formula, space group, theory, conduction spin splitting [meV]
AcAgSeO, R-3m, ML-r2SCAN with spin–orbit coupling, 0.0
CsKMoO4, P21/m, ML-r2SCAN with spin–orbit coupling, 0.0
CsRb3Mg2I8, Pm, ML-r2SCAN with spin–orbit coupling, 0.1
Ga2Mo2O9, P21/c, ML-r2SCAN with spin–orbit coupling, 0.0
Ba5Li10Zr2Ti3Te20, I-42m, ML-r2SCAN with spin–orbit coupling, 0.1
Co2In2GeO8, C2/m, ML-r2SCAN with spin–orbit coupling, 0.0
C13H20Br2O5, P1, ML-r2SCAN with spin–orbit coupling, 0.2
lithium hexafluorostannate (Li2SnF6), P42/mnm, ML-r2SCAN with spin–orbit coupling, 0.0
ZnSnSiO5, Pcca, ML-r2SCAN with spin–orbit coupling, 0.0
Ba3NbBi3, P213, ML-r2SCAN with spin–orbit coupling, 10.1
BaRa2Ca3F13, Pna21, ML-r2SCAN with spin–orbit coupling, 0.1
MgScAlS4, Pmmm, ML-r2SCAN with spin–orbit coupling, 0.0
sodium perrhenate (NaReO4), I41/a, ML-r2SCAN with spin–orbit coupling, 0.0
CsAg2SbCl6, R3, ML-r2SCAN with spin–orbit coupling, 20.0
In2Ge2Se3S3, P42/nmc, ML-r2SCAN with spin–orbit coupling, 0.0
Rb4MnBr6, R-3c, ML-r2SCAN with spin–orbit coupling, 0.0
NaLiCaCl4, Imma, ML-r2SCAN with spin–orbit coupling, 0.0
BiBrF8, P-1, ML-r2SCAN with spin–orbit coupling, 0.0
NaNbO3, Pbcm, ML-r2SCAN with spin–orbit coupling, 0.0
BiB2P5S14, Cm, ML-r2SCAN with spin–orbit coupling, 93.9
CsNa2PSe4, P-421c, ML-r2SCAN with spin–orbit coupling, 0.0
Ba5Zn3Sn5Hg2S20, P21/c, ML-r2SCAN with spin–orbit coupling, 0.0
Sc12Si5Te28, P1, ML-r2SCAN with spin–orbit coupling, 0.3
Na6Hf3As4N2, Pm, ML-r2SCAN with spin–orbit coupling, 0.2
Li2CaTiO4, P3121, ML-r2SCAN with spin–orbit coupling, 0.0
TaP2H14C2NO6, P-1, ML-r2SCAN with spin–orbit coupling, 0.0
Li8As2Te, Immm, ML-r2SCAN with spin–orbit coupling, 0.0
CsYSnC6S4I10, C2/m, ML-r2SCAN with spin–orbit coupling, 0.0
Zn3TiO5, P63/mmc, ML-r2SCAN with spin–orbit coupling, 0.0
C38H20S4O2, Pbcm, ML-r2SCAN with spin–orbit coupling, 0.0
C18H16V2O2Mo2, P-1, ML-r2SCAN with spin–orbit coupling, 0.0
KAl2Br7, P21/c, ML-r2SCAN with spin–orbit coupling, 0.0